1. Cs4RbNa2Mg2SbS10 (R3m): ML-r2SCAN+rVV10 electron effective mass 0.99 electron masses
2. RaCdF4 (P21): ML-r²SCAN electron effective mass 0.52 electron masses
3. Gd2O2BrCl (P4mm): ML-r2SCAN, without spin-orbit coupling, over all directions electron effective mass 3.8 electron masses
4. KNaTiF6 (P63/mmc): ML-r²SCAN electron effective mass 39 electron masses
5. ScTaS4 (P3m1): ML-r²SCAN electron effective mass 0.63 electron masses
6. KSnP (P6_3mc): ML-r2SCAN+rVV10 electron effective mass 0.28 electron masses
7. MgSnAs2 (I-42d): ML-HSE06 + spin-orbit coupling electron effective mass 0.101 electron masses
8. Tl5ScS4 (C2/m): ML-r2SCAN+rVV10 electron effective mass 0.36 electron masses
9. ScTiSbO6 (Pbcn): ML-r2SCAN+rVV10 electron effective mass 1.66 electron masses
10. C3H4Cl2N4O4 (Cc): ML-r2SCAN+rVV10 electron effective mass 9.8 electron masses
11. ordered CaTe0.2Se0.8 (I4/m): ML-r2SCAN+rVV10 electron effective mass 0.40 electron masses
12. RbMn3AlS8 (Cm): ML-r2SCAN+U electron effective mass 1.92 electron masses
13. Tl2NpPuSe4 (P2/m): ML-r²SCAN electron effective mass 8.1 electron masses
14. Cs5Ta2Nb4O12F11 (P2_1): ML-r²SCAN electron effective mass 2.29 electron masses
15. Cs17S4BrCl2O3 (Amm2): ML-r2SCAN+rVV10 electron effective mass 0.43 electron masses
16. CuNb2O6 (Imm2): ML-r²SCAN electron effective mass 6.7 electron masses